Estimates for ideal, clean interfaces

Hf(0001)/AlN(11-20) interface; estimated r2SCAN+rVV10 (remark: this method failed a lab check: work of separation); work of interfacial separation 2.8 J m-2
NiBr2(0001)/Sr4P2O(101) interface; estimated r2SCAN+rVV10; work of interfacial separation 0.5 J m-2
La2O2S(01-11)/NaErS2(10-14) interface; estimated r2SCAN+rVV10; work of interfacial separation 1.1 J m-2
I4/mmm Ba2PbO4(001) on F-43m NbRuSb(110); estimated r2SCAN+rVV10; work of interfacial separation 2.5 J m-2
ZnWO4(010)/NaH(100) interface; estimated r2SCAN+rVV10; work of interfacial separation 0.8 J m-2
LaS(100)/HoMg(100) interface; estimated r2SCAN+rVV10; work of interfacial separation 1.3 J m-2
Zr5Al3C(10-10)/TlInTe2(110) interface; estimated r2SCAN+rVV10 (remark: this method failed a lab check: work of separation); work of interfacial separation 1.9 J m-2
Im-3m Na(100) on F-43m SiC(100); estimated r2SCAN+rVV10 (remark: this method failed a lab check: work of separation); work of interfacial separation 2.4 J m-2